compound & functional & remark & work of separation [J/m2] \\
\hline
Os(0001) on SnO2(110) (rutile structure) & ML-r²SCAN+rVV10 & this method failed a lab check & 1.94 \\